# Neural-network predictions for materials that may not exist (not first-principles results)

When the (01-15) surface of P2Pd6Sn [R-3m] is calculated with ML-r2SCAN meta-GGA, the work function is 4.81 eV.

We ran an ML model of the study of adsorption in HSE06+D4 (starting from r2SCAN's structures) on the Mo5N4 (010) surface [Cmmm, No. 65] and found that its adsorption energy of H by HSE06+D4 is -0.68 eV.

We ran ML-r2SCAN meta-GGA on an YB12/CdS(0001) stack and found that its interface energy is 0.91 J/m².

When ScGa3 [P-6m2, No. 187] is calculated with ML-r2SCAN meta-GGA, the bulk modulus is 83 GPa.

When a FeNi3/AlGaSb2(001) stack is calculated with ML-r2SCAN meta-GGA, the interface energy is 1.10 J/m².

We ran ML-r2SCAN meta-GGA on SiAg3Ge2P21H6 [Cm] (at 300 K) and found that its isotopically pure lattice thermal conductivity is 1.89 W/(m K).

We ran ML-r2SCAN meta-GGA on (Ta2O5)0.383(MgO)0.496(Nb2O5)0.12 glass (remark: a learned potential made the glass) and found that its static dielectric constant is 17.0.

We ran ML-HSE06 with spin–orbit coupling on the GaP0.5As0.5/Ga0.625In0.375P interface, pseudomorphic on InP(001) (remark: this method failed a lab check) and found that its electron barrier from the first layer into the second is 0.06 eV.

When amorphous Sm0.9Ta0.1O1.6 on top of WSe2 monolayer is calculated with ML-r2SCAN with hybrid band edges (remark: a learned potential made the glass; this method failed a lab check; 4f levels left out), the electron barrier is 2.57 eV.

When amorphous Sb57As21Te22 is calculated with ML-r2SCAN with HSE06's shift (remark: a learned potential made the glass; this method failed a lab check), the predicted Tauc gap is 0.27 eV.

When BaYFe4O7 [C2, No. 5] is calculated with ML-HSE06 hybrid DFT, the electronic permittivity is 4.60.

When amorphous Si86Ta10Ti4 oxide is calculated with ML-r2SCAN meta-GGA (remark: a learned potential made the glass), the formation energy is -2.93 eV/atom.

When a ZrSi/α-Ga2O3(0001) stack is calculated with ML-r2SCAN with HSE06 band edges (remark: this method failed a lab check), the electron barrier is 0.16 eV.

When Y2Mo2O7 [C2/m] is calculated with ML-r2SCAN+U (remark: without LO-TO splitting), the highest zone-center phonon frequency is 763 cm⁻¹.

We ran ML-r2SCAN meta-GGA on BaY2S4 [Pnma, No. 62] (at 300 K) and found that its isotopically pure lattice thermal conductivity is 3.4 W/(m K).

We ran ML-r2SCAN meta-GGA on FeZn5 [Cmmm, No. 65] and found that its plasma frequency is 4.86 eV.